Nb3BiO9 (space group P21) | ML-HSE06 | high-frequency relative permittivity: 5.27
InBiS3 (space group Ama2) | ML-r2SCAN and r2SCAN+rVV10 | high-frequency relative permittivity: 8.1
Cs3PS4 (space group Pnma) | ML-r2SCAN and r2SCAN+rVV10 | high-frequency relative permittivity: 3.45
LiTbS2 (space group R-3m) | ML-HSE06 | high-frequency relative permittivity: 5.22
Sn3Tl2I8 (space group Ibca) | ML-r2SCAN | r2SCAN electronic dielectric constant: 6.14
RbBe2InTe2Se (space group P-1) | ML-r2SCAN | high-frequency relative permittivity: 6.30
CaBa7Se8O24 (space group I-43m) | ML-HSE06 | high-frequency relative permittivity: 3.07
WP2Se7 (space group P-1) | ML-HSE06 | high-frequency relative permittivity: 6.99
Ta2PbO6 (space group P42/mnm) | ML-HSE06 | high-frequency relative permittivity: 5.00
SrRa2O3 (space group Fddd) | ML-r2SCAN | high-frequency relative permittivity: 3.94
NaBrO4·2H2O (space group P-1) | ML-r2SCAN and r2SCAN+rVV10 | high-frequency relative permittivity: 2.28
FeTaO3 (space group R3c) | ML-r2SCAN | r2SCAN electronic dielectric constant: 8.4